Estimates, from a fitted model

# ML-estimated formation enthalpy [eV per atom]; ML-estimated total thermal conductivity [W/m·K]
BaCaTe2 -1.95 2.76
YPd2 -0.85 24.0
B2Rh -0.26 49.4
CdFeSNO8 -1.23 2.22
Li2Pb3Cl14 -1.01 0.60
EuBr3 (Cmcm, No. 63) -2.03 1.13
Ba5As3F -1.71 0.78
Gd4Mg3Zr6 -0.10 9.5